Predictions of a model fitted to DFT for possibly hypothetical materials.

## MgCaPbHf3O9 (space group Pnma)
ML-HSE06 results
predicted band gap: 4.73 eV

## Mn3Co6Sb2TeO18 (space group P1)
ML-HSE06 results
predicted band gap: 2.28 eV

## Cd12Sr5RhU6O36 (space group P-1)
ML-HSE06 results
predicted band gap: 2.60 eV

## Li3Sc6Cr3Ni5P6O36 (space group Imm2)
ML-HSE06 results
predicted band gap: 2.84 eV

## SrNi3O4 (space group R-3m)
ML-HSE06 results
predicted band gap: 3.60 eV

## ScRuIrGa (space group I4/m)
ML-HSE06 results
predicted band gap: 0.00 eV

## Sm4Si2O7Se3 (space group I41/amd)
ML-HSE06 results
remark: 4f levels left out
predicted band gap: 3.28 eV

## ZnIn2GeO6 (space group R3)
ML-HSE06 results
predicted band gap: 3.18 eV

## BaYMn2Cu8S11 (space group P4/mmm)
ML-HSE06+D3 results
predicted band gap: 0.00 eV

## CeCr(AsO4)2 (space group P-3)
ML-HSE06 results
predicted band gap: 4.20 eV

## Ba2Sb2O7 (space group C2/m)
ML-GW (G0W0 from r2SCAN) results
predicted band gap: 5.11 eV

## InTlTeS2 (space group Cmc21)
ML-HSE06+D3 results
predicted band gap: 1.32 eV

## Y5Sb4Te (space group I4/mmm)
ML-HSE06 results
predicted band gap: 0.00 eV

## Tl2AgHg2Br8 (space group C2/m)
ML-HSE06 results
predicted band gap: 0.90 eV

## Cd6GeSn2Se12 (space group I-42m)
ML-HSE06 results
predicted band gap: 1.68 eV

## lithium tetrafluoroaluminate (space group Cmcm)
ML-HSE06 results
predicted band gap: 10.07 eV

## PrRuO4 (space group C2/c)
ML-HSE06 results
remark: 4f levels left out
predicted band gap: 2.14 eV

## Li2SrEuF8 (space group C2/m)
ML-HSE06 results
predicted band gap: 0.48 eV

## Cs3Ca2NpS6 (space group C2/m)
ML-HSE06 results
predicted band gap: 1.94 eV

## NbOBr (space group R3m)
ML-HSE06 results
predicted band gap: 1.40 eV

## TlBrCl2 (space group P21/c)
ML-HSE06 results
predicted band gap: 2.55 eV

## Sr9Ca3W4O24 (space group P21)
ML-HSE06 results
predicted band gap: 4.42 eV

## Na3CuCl4 (space group Pmn21)
ML-GW (G0W0 from r2SCAN) results
predicted band gap: 4.51 eV

## CaSr3Cr2As2O12 (space group Pn-3)
ML-HSE06 results
predicted band gap: 3.07 eV